Surrogate-model predictions for known or invented materials:

Calculations on the a-B0.5Ga0.5O0.91N0.39/GaN heterojunction with ML-r²SCAN with hybrid band edges (remark: a learned potential made the glass; this method failed a lab check) yield a conduction band discontinuity (insulator relative to the semiconductor) of 2.06 eV.
Calculations on the a-Zr0.8Ba0.2O1.8/GaN heterojunction with ML-r²SCAN with hybrid band edges (remark: a learned potential made the glass; this method failed a lab check) yield a conduction band discontinuity (insulator relative to the semiconductor) of 1.69 eV.
Calculations on the a-Si0.6La0.4O1.8/1L MoTe2 heterojunction with ML-r²SCAN with hybrid band edges (remark: a learned potential made the glass; this method failed a lab check) yield a conduction band discontinuity (insulator relative to the semiconductor) of 2.56 eV.
Calculations on the a-Ti0.6Zr0.4O2/GaAs heterojunction with ML-r²SCAN with hybrid band edges (remark: a learned potential made the glass; this method failed a lab check) yield a conduction band discontinuity (insulator relative to the semiconductor) of 0.82 eV.
Calculations on the a-Hf2Sc2O7/GaN heterojunction with ML-r²SCAN with hybrid band edges (remark: a learned potential made the glass; this method failed a lab check) yield a conduction band discontinuity (insulator relative to the semiconductor) of 1.80 eV.
Calculations on the a-Ga0.9Dy0.1O1.5/GaN heterojunction with ML-r²SCAN with hybrid band edges (remark: a learned potential made the glass; this method failed a lab check; 4f levels left out) yield a conduction band discontinuity (insulator relative to the semiconductor) of 0.51 eV.
Calculations on the a-Zr0.8Sc0.2O1.9/GaN heterojunction with ML-r²SCAN with hybrid band edges (remark: a learned potential made the glass; this method failed a lab check) yield a conduction band discontinuity (insulator relative to the semiconductor) of 1.39 eV.
Calculations on the a-Si0.7Al0.3O1.59N0.18/GaN heterojunction with ML-r²SCAN with hybrid band edges (remark: a learned potential made the glass; this method failed a lab check) yield a conduction band discontinuity (insulator relative to the semiconductor) of 3.69 eV.
Calculations on the a-Mg0.7La0.3O1.15/Si heterojunction with ML-r²SCAN with hybrid band edges (remark: a learned potential made the glass; this method failed a lab check) yield a conduction band discontinuity (insulator relative to the semiconductor) of 1.70 eV.
Calculations on the a-Al0.6Sc0.4O1.5/GaAs heterojunction with ML-r²SCAN with hybrid band edges (remark: a learned potential made the glass; this method failed a lab check) yield a conduction band discontinuity (insulator relative to the semiconductor) of 2.29 eV.
Calculations on amorphous Ti0.8Ta0.2O2.1 on monolayer MoSe2 with ML-r²SCAN with hybrid band edges (remark: a learned potential made the glass; this method failed a lab check) yield a conduction band discontinuity (insulator relative to the semiconductor) of 0.13 eV.
With ML-r²SCAN with hybrid band edges, we obtain for amorphous Ge2Tm2O7 on monolayer MoTe2 (remark: a learned potential made the glass; this method failed a lab check; 4f levels left out) a conduction band discontinuity (insulator relative to the semiconductor) of 1.11 eV.
Calculations on the a-Ga0.7Ba0.3O1.35/4H-SiC heterojunction with ML-r²SCAN with hybrid band edges (remark: a learned potential made the glass; this method failed a lab check) yield a conduction band discontinuity (insulator relative to the semiconductor) of -0.38 eV.
With ML-r²SCAN with hybrid band edges, we obtain for the a-Hf0.9Ta0.1O1.76N0.2/4H-SiC heterojunction (remark: a learned potential made the glass; this method failed a lab check) a conduction band discontinuity (insulator relative to the semiconductor) of 0.54 eV.
With ML-r²SCAN with hybrid band edges, we obtain for the a-Al0.8Sr0.2O1.4/1L MoTe2 heterojunction (remark: a learned potential made the glass; this method failed a lab check) a conduction band discontinuity (insulator relative to the semiconductor) of 2.18 eV.
Calculations on the a-Ca0.9Hf0.1O1.1/In2AsP heterojunction with ML-r²SCAN with hybrid band edges (remark: a learned potential made the glass; this method failed a lab check) yield a conduction band discontinuity (insulator relative to the semiconductor) of 2.49 eV.